Task: estimate the ML-r2SCAN shifted to the HSE06 gap result for BaCuIO6 (No. 149).
Answer: maximum theoretical PV efficiency for a 0.5-micrometer-thick absorber (direct absorption only) 5 %

Task: estimate the ML-DFT (r2SCAN) result for Hf2In2GaMoPtAu2 (No. 111).
Answer: imaginary part of the dielectric constant due to interband transitions at 3 eV 17

Task: estimate the ML-DFT (r2SCAN) result for NaZr7Ti21Ni7Hg5 (No. 119).
Answer: imaginary part of the dielectric constant due to interband transitions at 2 eV 23

Task: estimate the ML-DFT (r2SCAN) result for KNa4Ca4V4O16F (No. 82).
Answer: sub-gap reflectivity R 0.07

Task: estimate the ML-DFT (r2SCAN) result for La3Cr7InGa9 (No. 127).
Answer: ρ × λ (best axis) 33 ×10⁻¹⁶ Ω m²

Q: What does ML-DFT (r2SCAN) give for CuHg2BS4 (Pmn21)?
A: The maximum piezoelectric coupling k² for the thickness mode is 1.2 %.

Q: What does ML-r2SCAN+U+rVV10 give for Co9Ti3Si16La2O50 (No. 2)?
A: The Young's modulus is 136 GPa.

Q: What does ML-DFT (r2SCAN) give for Sc2ZnPd (No. 63)?
A: The λ at the reflectance dip is 421 nm.

Task: estimate the ML-DFT (r2SCAN) result for Be2NpO2(PO4)2 (No. 12).
Answer: energy separation to the next conduction band of the same spin 0.0 eV

Q: What does ML-DFT (r2SCAN) give for Mn15Si (No. 187)?
A: The ρ × λ (best axis) is 14 ×10⁻¹⁶ Ω m².

Task: estimate the ML-r2SCAN+rVV10 result for ZrAu2AsP (No. 25).
Answer: volume-normalized absorption cross section of a small nanosphere in water (700–1350 nm) 4.4 μm²/μm³

Q: What does ML-DFT (r2SCAN) give for ZrTa2TiMn2Rh3 (No. 187)?
A: The unscreened intraband plasma energy is 2.8 eV.